Surrogate-model predictions

Crystal  Space group  Case  Functional  Remark  Result
Si-I  -  Sb_Si-Co_i pair  estimated HSE06  -  binding energy when E_F lies at the valence band's top -0.46 eV
rutile GeO2  -  B_Ge substitutional defect in the first coordination shell of W on the Ge sublattice  ML-HSE06  shallow levels aren't counted  transition level above valence band (+1/0) 3.07 eV
GaN  P63mc  H migration by the interstitial mechanism, wurtzite, charge -1  ML-estimated r2SCAN  -  migration energy 1.68 eV
4H-SiC  -  gold in place of one carbon atom paired with scandium at a silicon site  estimated HSE06  -  energy lowering upon pairing, Au_C(+2) + Sc_Si(0) + h⁺ → Au_C–Sc_Si(+3) 1.61 eV
α-Al2O3  -  Lu_Al-Mg_Al complex  ML-HSE06  shallow levels aren't counted  energy of the +1/0 transition above the valence band top 0.39 eV
h-BN  P63/mmc  Ga on B's site next to Mg on B's site  estimated HSE06  -  binding energy in the neutral charge state 0.5 eV
ZrO2  P42/nmc  Mn_Zr-V_Zr pair in the -1 charge state, tetragonal  surrogate HSE06  -  migration barrier 3.04 eV